Machine-learning estimates for materials that may not exist (not calculations):

Crystal; Functional; Conduction offset (film less substrate) [eV]
strontium germanate (101̄)/Bi₂GeTe₄ (0001) interface; ML-r²SCAN+rVV10 with HSE06 band edges; 1.89
gallium fluoride (112̄0)/Ca₄Bi₂O (001) interface; ML-r²SCAN+rVV10 with HSE06 band edges; -0.43